Calculated results with some random noise added

* monoclinic ZrO2 (space group P21/c, no. 14), complex formed by a substitutional Ge impurity at the Zr site and a substitutional Si impurity at the Zr site: approximate HSE06 transition level above valence band (0/-2) 3.4 eV
* HfZrO4 (space group Pc, no. 7), complex formed by a substitutional La impurity at the Hf site and a substitutional Sc impurity at the Hf site, an ordered alloy: approximate HSE06 (remark: the host may rearrange around La_Hf–Sc_Hf(+2); the host may rearrange around La_Hf–Sc_Hf(+1)) transition level above valence band (+2/+1) 0.61 eV
* bixbyite In2O3 (space group Ia-3, no. 206), P interstitial migration, q=+5: approximate r²SCAN (remark: r2SCAN's barrier changed by -0.57 eV from the smaller supercell to the larger, so it may not be converged in the cell's size) migration barrier (in all three dimensions) 2.31 eV
* wurtzite AlN (space group P63mc, no. 186), complex formed by a substitutional B impurity at the Al site and a substitutional Si impurity at the Al site: approximate HSE06 binding energy (positive if they attract) (B_Al(+1) + Si_Al(+1) → B_Al–Si_Al(+2)) -0.46 eV
* diamond-cubic Ge, complex formed by P on a lattice site and Si on a lattice site: approximate HSE06 binding energy (positive if they attract) (P_Ge(+1) + Si_Ge(0) → P_Ge–Si_Ge(+1)) 0.28 eV
* wurtzite GaN, complex formed by a substitutional Cd impurity at the Ga site and an interstitial Li atom: approximate HSE06 transition level above valence band (+1/0) 0.5 eV
* zinc blende ZnSe (space group F-43m, no. 216), vacancy-mediated Cd diffusion on the Zn sublattice, q=-2: approximate r²SCAN migration barrier (in all three dimensions) 0.97 eV
* zircon-type ZrSiO4 (space group I41/amd, no. 141), Pt interstitial migration, q=0: approximate HSE06 migration barrier (along [0 0 1]) 0.32 eV